Approximate values from a learned model for materials that may not exist

With ML-r²SCAN, we obtain for MgP2 (Pna21) an electron mass (along c) of 0.6 m_e.
Calculations on chalcopyrite ZnSiSb$_{2}$ with ML-r²SCAN yield an electron mass (along c) of 0.4 m_e.
With ML-r²SCAN, we obtain for Cs3 Gd1 O6 Sb2 (P-3m1) an electron mass (along c) of 2.1 m_e.
With ML-r²SCAN, we obtain for B3 Ca2 K1 O7 (Pmn2$_{1}$) an electron mass (along c) of 0.6 m_e.
Calculations on NaFe3(CrO4)2 (P-3m1) with ML-r²SCAN yield an electron mass (along c) of 19 m_e.
With ML-r²SCAN, we obtain for La2NpTe5 (Pnma) an electron mass (along c) of 2.2 m_e.
Calculations on Ni3SO2 (P-1) with ML-r²SCAN+rVV10 yield an electron mass (along c) of 1.5 m_e.
With ML-r²SCAN, we obtain for Be3 Li8 Se16 Si5 (C2/c) an electron mass (along c) of 1.2 m_e.
Calculations on Al2 La1 O6 Y1 (R32) with ML-r²SCAN yield an electron mass (along c) of 1.0 m_e.
With ML-r²SCAN+rVV10, we obtain for Cl2 Pt1 Se2 (C2/m) an electron mass (along c) of 0.4 m_e.
Calculations on Mg1 Rb1 Te3 Y1 (Cmcm) with ML-r²SCAN+rVV10 yield an electron mass (along c) of 1.2 m_e.
With ML-r²SCAN, we obtain for Au3 Fr1 Rb2 (P2$_{1}$/c) an electron mass (along c) of 0.3 m_e.
With ML-r²SCAN+U, we obtain for Cr1 Ge4 O10 Sr1 (P4/ncc) an electron mass (along c) of 0.5 m_e.
With ML-r²SCAN, we obtain for F5 Ni2 Rb1 (Immm) an electron mass (along c) of 12 m_e.
With ML-r²SCAN, we obtain for Cr1 Cu1 S4 Si1 (P4/mmm) an electron mass (along c) of 1.3 m_e.
With ML-r²SCAN, we obtain for As2 Ba1 Hf1 O8 (P-3m1) an electron mass (along c) of 1.1 m_e.
Calculations on Ba6 Ca1 Cd2 O20 Pa4 (P-1) with ML-r²SCAN yield an electron mass (along c) of 10 m_e.
With ML-r²SCAN+U, we obtain for FeAlVF6 (P312) an electron mass (along c) of 13 m_e.
Calculations on Pd2ZrF8 (C2/m) with ML-r²SCAN yield an electron mass (along c) of 4 m_e.
Calculations on K1 Rh1 S1 Se1 (R3m) with ML-r²SCAN yield an electron mass (along c) of 0.6 m_e.
Calculations on K1 Na2 Se4 V1 (I-42m) with ML-r²SCAN+rVV10 yield an electron mass (along c) of 1.6 m_e.
With ML-r²SCAN, we obtain for Cs7 F16 K1 Sn4 (P-1) an electron mass (along c) of 1.7 m_e.
With ML-r²SCAN, we obtain for Ca1 O8 Sr1 U2 (P2/m) an electron mass (along c) of 5 m_e.
Calculations on Co3 O15 Th5 Zn2 (R3) with ML-r²SCAN+U yield an electron mass (along c) of 4 m_e.
Calculations on Bi4 Pd4 Zr3 (I-42m) with ML-r²SCAN yield an electron mass (along c) of 0.4 m_e.
With ML-r²SCAN, we obtain for O6 Pt1 Sr1 Y2 (R3) an electron mass (along c) of 4 m_e.
With ML-r²SCAN, we obtain for In1 O8 Si2 Ta1 (I-4m2) an electron mass (along c) of 3 m_e.
With ML-r²SCAN, we obtain for RbNaGd2O4 (Cmcm) an electron mass (along c) of 1.1 m_e.
With ML-r²SCAN+rVV10, we obtain for Bi4 Cs6 Mg3 Sb4 Sr6 (R3m) an electron mass (along c) of 0.3 m_e.
Calculations on Cr1 Ho7 O12 (I2$_{1}$2$_{1}$2$_{1}$) with ML-r²SCAN yield an electron mass (along c) of 2.8 m_e.
Calculations on Am1 Na1 O8 W2 (I-4m2) with ML-r²SCAN yield an electron mass (along c) of 23 m_e.
With ML-r²SCAN+rVV10, we obtain for Zn2F3Br (P3m1) an electron mass (along c) of 0.4 m_e.